Predictions of a model fitted to DFT for possibly hypothetical materials (not calculations).

compound & space group & system & method & remark & result \\
\hline
CsLaSnSbPd$_{2}$ & P2$_{1}$, monoclinic & - & ML-r2SCAN+rVV10 & - & K$_{0}$ 35.8 GPa \\
Nb (110)–monolayer WSi$_{2}$N$_{4}$ interface & - & - & ML-r2SCAN+rVV10 & - & unrelaxed work of adhesion 0.46 J/m2 \\
Al0.3125Ga0.6875P/Ge on GaSb(110) & - & - & ML-HSE06 + spin-orbit coupling & this method failed a lab check & conduction-band edge of the second layer above that of the first layer -0.36 eV \\
Na$_{14}$CoVO$_{16}$ & Pmmm, orthorhombic & - & ML-HSE06 & - & electronic dielectric constant 2.85 \\
Ta (110)/Si$_{3}$N$_{4}$ (0001) (β-silicon nitride structure) & - & - & ML-r2SCAN+rVV10 with HSE06 band edges & - & Φ$_{Bn}$ 3.46 eV \\
NiSb/SiO$_{2}$ stack & - & - & ML-r²SCAN & a learned potential made the glass & unrelaxed W$_{sep}$ 0.04 J/m2 \\
Ti$_{2}$CBi & R$\bar{3}$m, rhombohedral & - & ML-r²SCAN & - & formation energy -0.61 eV per atom \\
Sr$_{3}$ScIrO$_{6}$ & R$\bar{3}$c, rhombohedral & - & ML-r²SCAN & - & static dielectric constant 13.2 \\
Ga$_{3}$SbAs$_{2}$ & Imm2, orthorhombic & - & ML-HSE06 & - & estimated band-gap energy 0.93 eV \\
UB$_{6}$O$_{12}$ & Pc, monoclinic & - & ML-HSE06 & - & estimated band-gap energy 4.05 eV \\
Rb3PS4 & Pmn21 & Ir on S's site & ML-r2SCAN with HSE06 band edges & further charges may be stable & acceptor ionization energy (0/−) 2.42 eV \\
In$_{5}$Al$_{4}$Si & P4/mmm, tetragonal & - & ML-r²SCAN & - & shear elastic modulus 11.3 GPa \\
Cs6BaEr2Zn3Te10 & Ibam & - & ML-r2SCAN+rVV10 & - & K$_{0}$ 22.7 GPa \\
Ca2GaRuO6 & C2/m & - & ML-r²SCAN & - & formation energy -2.29 eV per atom \\
Mn3Al on amorphous SiO2 & - & - & ML-r²SCAN & a learned potential made the glass & unrelaxed W$_{sep}$ 0.84 J/m2 \\
Cs$_{3}$Al$_{3}$OSe$_{4}$S & P2$_{1}$/c, monoclinic & Al/S site exchange, charge: 0 & ML-r²SCAN & - & antisite pair formation energy (nearby sites) 5.43 eV \\